Estimates, from a fitted model

# ML-estimated melting temperature T_m [K]; ML-estimated shear modulus μ [GPa]
NiIr2 [Fm-3m], 2021 160
ZrGe [#63], 2218 74
AsF3, 299 7.0
KTaBr₆, 659 4.8
Sr3AsCl3, 1485 23
CaRu2, 1740 47
LuZn₄, 1165 47
Rb₂S₄AsAu, 842 8
LaIn₄, 1116 21
BeP, 1587 90
LuBr₃, 1227 9
PrBe₁₃, 1961 120
Cs3GdCl6, 1044 7.5
Cs₃CeBr₆, 984 6.2
Cl₂O, 228 5.2
Ti₅Cu₃Mo₃O₂₂, 1533 46